Surrogate-model predictions

Within surrogate HSE06, a complex of a Li atom occupying a Hf site and a N atom at an interstitial site in monoclinic HfO2 (remark: shallow levels aren't counted) is found to have a 0/-1 thermodynamic level (from VBM) of 2.11 eV.
Lu at a Si site next to Zr on the Si site in sinoite (Si2N2O) was studied in surrogate HSE06 (remark: shallow levels aren't counted), where its ε(-1/-2) above the valence band maximum equals 6.11 eV.
Within ML-predicted HSE06, B on Zr's site next to interstitial Be in monoclinic ZrO2 (remark: shallow levels aren't counted) is found to have a thermodynamic +2/+1 level above the valence band of 0.48 eV.
Within ML-predicted HSE06, the C_Si-Sn_C pair in 4H-SiC (remark: shallow levels aren't counted) is found to have a location of ε(+1/0) above the valence band edge of 0.95 eV.